Surrogate-model predictions

| formula | functional | remark | result |
|---|---|---|---|
| CaPtO₃(010) (Cmcm)/RbLaO₂(0001) (R3̄m) interface | ML-predicted r²SCAN+rVV10 | - | ideal work of separation (W_sep) 1.1 J/m2 |
| Na(110) on a LiCl(110) (rock salt type) substrate | ML-predicted r²SCAN+rVV10 | this method failed a lab check: a work of adhesion's change between two substrates | separation work 0.3 J/m2 |
| SiS₂(010) (Ibam)/SrZnF₄(001) (I4₁/a) interface | ML-predicted r²SCAN+rVV10 | - | ideal work of separation (W_sep) 0.4 J/m2 |
| Ta₂N(101̄0) (P3̄1m)/MnIr(112) (P4/mmm) interface | ML-predicted r²SCAN+rVV10 | - | ideal work of separation (W_sep) 4.2 J/m2 |
| Sr₃GeO(100) (Pnma)/Cs₂PbCl₆(110) (Fm3̄m) interface | ML-predicted r²SCAN+rVV10 | - | ideal work of separation (W_sep) 1.8 J/m2 |
| Cu₂CdSiTe₄(001) (I4̄2m)/GaP(100) (F4̄3m) interface | ML-predicted r²SCAN+rVV10 | - | ideal work of separation (W_sep) 0.8 J/m2 |
| ScRh₃(100) (Pm3̄m)/Fe₃Si(100) (Fm3̄m) interface | ML-predicted r²SCAN+rVV10 | - | ideal work of separation (W_sep) 6.2 J/m2 |
| C2/m Sr2Ru3O10(100) on P63/mmc MoS2(0001) | ML-predicted r²SCAN+rVV10 | this method failed a lab check: work of separation | ideal work of separation (W_sep) 0.4 J/m2 |
| ZrH₂(101) (I4/mmm)/Ba₂Nb₅O₉(001) (P4/mmm) interface | ML-predicted r²SCAN+rVV10 | - | ideal work of separation (W_sep) 1.7 J/m2 |
| Hf₅Te₄(110) (I4/m)/CsAgO(110) (I4/m) interface | ML-predicted r²SCAN+rVV10 | this method failed a lab check: work of separation | ideal work of separation (W_sep) 0.4 J/m2 |
| TiSb₂(101) (I4/mcm)/SrPd₂(100) (Fd3̄m) interface | ML-predicted r²SCAN+rVV10 | - | ideal work of separation (W_sep) 2.1 J/m2 |
| LaCd(110) (Pm3̄m)/MoN(101̄0) (P6₃mc) interface | ML-predicted r²SCAN+rVV10 | - | ideal work of separation (W_sep) 2.9 J/m2 |
| Pm-3m LaPd3(100) on C2/m Ga4GeO8(001) | ML-predicted r²SCAN+rVV10 | this method failed a lab check: work of separation | ideal work of separation (W_sep) 2.2 J/m2 |
| PtAl(111) (P2₁3)/Tl₂PtCl₆(111) (Fm3̄m) interface | ML-predicted r²SCAN+rVV10 | this method failed a lab check: work of separation | ideal work of separation (W_sep) 1 J/m2 |
| Nb(110) (Im3̄m)/PtF₄(010) (Fdd2) interface | ML-predicted r²SCAN+rVV10 | this method failed a lab check: work of separation | ideal work of separation (W_sep) 6.1 J/m2 |
| Pr₂O₂S(0001) (P3̄m1)/Pb₃O₄(110) (Pbam) interface | ML-predicted r²SCAN+rVV10 | - | ideal work of separation (W_sep) 0.7 J/m2 |